ML-r2SCAN with hybrid band edges predicts that amorphous Al0.6Y0.4O1.5 on GaN (remark: a learned potential made the glass; this method failed a lab check) has an electron barrier of 2.01 eV.

ML-r2SCAN with hybrid band edges predicts that amorphous Sn0.9Mg0.1O1.9 on monolayer WS2 (remark: a learned potential made the glass; this method failed a lab check) has an electron barrier of -1.61 eV.

ML-r2SCAN with hybrid band edges gives a film of Si$_{0.9}$Sc$_{0.1}$O$_{1.95}$ on 1L-MoS$_2$ (remark: a learned potential made the glass; this method failed a lab check) an electron barrier of 3.13 eV.

ML-r2SCAN with hybrid band edges gives a film of Y$_{0.6}$Zn$_{0.4}$O$_{1.3}$ on GaN (remark: a learned potential made the glass; this method failed a lab check) an electron barrier of 0.60 eV.

ML-r2SCAN with hybrid band edges gives a film of Ho$_{0.6}$Hf$_{0.4}$O$_{1.7}$ on GaN (remark: a learned potential made the glass; this method failed a lab check; 4f levels left out) an electron barrier of 1.62 eV.

ML-r2SCAN with hybrid band edges gives a film of Hf$_{0.6}$Ca$_{0.4}$O$_{1.6}$ on GaN (remark: a learned potential made the glass; this method failed a lab check) an electron barrier of 1.88 eV.

ML-r2SCAN with hybrid band edges gives a film of Sc$_{0.7}$Ca$_{0.3}$O$_{1.35}$ on 1L-MoS$_2$ (remark: a learned potential made the glass; this method failed a lab check) an electron barrier of 3.30 eV.

ML-r2SCAN with hybrid band edges predicts that a film of Be$_{0.8}$Ta$_{0.2}$O$_{1.11}$N$_{0.12}$ on SiGe (remark: a learned potential made the glass; this method failed a lab check) has an electron barrier of 1.89 eV.

ML-r2SCAN with hybrid band edges gives a film of Zr$_x$Si$_{1-x}$O$_2$ (x = 0.9) on Ge (remark: a learned potential made the glass; this method failed a lab check) an electron barrier of 2.26 eV.

ML-r2SCAN with hybrid band edges predicts that a film of Eu$_{0.9}$Ti$_{0.1}$O$_{1.13}$N$_{0.28}$ on GaN (remark: a learned potential made the glass; this method failed a lab check) has an electron barrier of 1.00 eV.

ML-r2SCAN with hybrid band edges gives amorphous La0.6Ta0.4O1.9 on Si3Ge (remark: a learned potential made the glass; this method failed a lab check) an electron barrier of 1.91 eV.

ML-r2SCAN with hybrid band edges predicts that a film of In$_{0.5}$Si$_{0.5}$O$_{0.39}$N$_{0.91}$ on 4H-SiC (remark: a learned potential made the glass; this method failed a lab check) has an electron barrier of -0.98 eV.

ML-r2SCAN with hybrid band edges gives a film of Si$_2$Tm$_2$Te$_7$ on InGaAs$_2$ (remark: a learned potential made the glass; this method failed a lab check; 4f levels left out) an electron barrier of 1.83 eV.

ML-r2SCAN with hybrid band edges gives a film of Y$_{0.6}$Si$_{0.4}$O$_{1.7}$ on GaN (remark: a learned potential made the glass; this method failed a lab check) an electron barrier of 2.50 eV.

ML-r2SCAN with hybrid band edges predicts that a film of Lu$_{0.5}$Dy$_{0.5}$O$_{1.09}$N$_{0.27}$ on 4H-SiC (remark: a learned potential made the glass; this method failed a lab check; 4f levels left out) has an electron barrier of -0.16 eV.

ML-r2SCAN with hybrid band edges gives a film of Dy$_{0.7}$Ge$_{0.3}$O$_{1.65}$ on GaN (remark: a learned potential made the glass; this method failed a lab check; 4f levels left out) an electron barrier of 1.43 eV.